Provenance: each value below was estimated by a machine-learned model emulating the named method, and none was calculated or measured. Some random noise has been added.

Density functional theory with estimated r2SCAN puts the relaxed work of adhesion for the Ag(111)-on-ZrO2-ended cubic perovskite-type BaZrO3(001) interface carrying Cl at an areal density of 4.0 nm^-2 (remark: not checked against measurements) at 0.23 J/m².
Our estimated r2SCAN estimate of the relaxed work of separation (cost per unit area of detaching the film, with the impurity on the more favourable face) for an interface holding a sheet density of 1.0e15 B atoms per cm² between Sc(0001) and bixbyite-type In2O3(110) (remark: not checked against measurements) is about 4.3 J/m².
For ruthenium diboride-type RuB2(110) covered first with a sheet density of 7.3e14 B atoms per cm² and then with Pb(111) (remark: this method has passed no lab check, and failed one on pairs that react), estimated r2SCAN+rVV10 gives the relaxed adhesion energy (work per area to split the interface, minimized over which surface keeps the impurity) as 1.6 J/m2.
For the relaxed separation work (lower of the values for leaving the impurity on the film or on the substrate) for Ag(111) deposited over 7.7 atoms/nm² of F on orthorhombic perovskite-type LaGaO3(010) (remark: not checked against measurements), the estimated r2SCAN value is 1.8 J/m2.
For substitutional S at the interface of Si(110) with an overlayer of WB (remark: an idealized interface), the segregation energy per atom (most stable interface position minus a position inside the semiconductor) expected from estimated r2SCAN is about -2.1 eV.
Estimated r2SCAN segregation energy (best interface site versus semiconductor bulk, negative values favour pile-up) for an interface between amorphous Y0.9Hf0.1O1.55 and SiGe3(001) containing a substitutional Al atom (remark: an idealized interface; a learned potential made the glass): -0.6 eV.
Here the relaxed interfacial work of separation for a layer of Ag(001) on a substrate of Al-ended 211 MAX-type Ti2AlN(0001) with 1.3e15 S atoms per square centimetre sandwiched between them (remark: this method has passed no lab check, and failed one on pairs that react) is given by estimated r2SCAN+rVV10 as 0.6 J/m².
If you need the segregation energy (minimum dopant energy over interface sites minus its energy within the semiconductor) for one Bi atom in place of a host Si atom sitting between the Na film and the Si(110) surface (remark: an idealized interface), estimated r2SCAN gives -1.83 eV.
For a defect pair in rutile GeO2 with C occupying one O site next to a single Cr interstitial, the estimated HSE06 binding energy (drop in energy from two distant neutral defects to one neutral pair) is 4.81 eV.
When an interstitial Ru atom as a nearest neighbour of the Pt_Zn substitutional defect in ZnO (P63mc) is treated with estimated HSE06, the complex binding energy (sum of the two neutral formation energies minus that of the neutral pair) is about 3.14 eV.
Question: For a defect pair in β-Si3N4 with P at a site normally held by Si next to Bi at a site normally held by N, what is the pair stabilization energy (energy saved by combining two neutral defects into a neutral complex) in estimated HSE06? Answer: 0.6 eV.
